# Neural-network predictions

With ML-HSE, we obtain for orthorhombic Ga$_{6}$ZnPb$_{5}$S$_{15}$ in Ama2, no. 40 an estimated electronic band gap of 3.14 eV.